Formula, Symmetry, System, Theory, Remark, Result
tin (Sn), "I41/amd, No. 141", Rh as a dilute alloying solute, ML-r²SCAN, -, enthalpy of dissolution of the solute from its elemental form -0.41 eV
Pt3Cu7 (11-21), "P-31m, No. 162", -, ML-r²SCAN, -, N adsorption energy (r2SCAN) 0.61 eV
K3VO3S, "P21/m, No. 11", "substitutional Ba impurity at the K site, at the chemical potential limit most favorable to the defect", ML-r2SCAN with HSE06 band edges, further charges may be stable, defect formation enthalpy with the Fermi energy at midgap -0.34 eV
Ni4Al11 (1-20), "P-1, No. 2", -, ML-r²SCAN, -, surface energy 1.43 J/m²